These calculated values have been blurred a little, so none is exact

monoclinic HfO2, N interstitial beside a H atom at an interstitial site / approximate HSE06 (remark: the host may rearrange around H_i–N_i(-4); H_i–N_i(-4) may not be converged; H_i–N_i can rearrange into a lower defect; N_i(-3) can rearrange into a lower defect; the host may rearrange around N_i(-3); N_i can rearrange into a lower defect) / binding energy for H_i(-1) + N_i(-3) → H_i–N_i(-4): -0.01 eV
wurtzite GaN (P63mc), C on N's site next to a vacancy of N / approximate HSE06 (remark: the host may rearrange around C_N(+3)) / complex binding energy with E_F at the valence band's top: 0.4 eV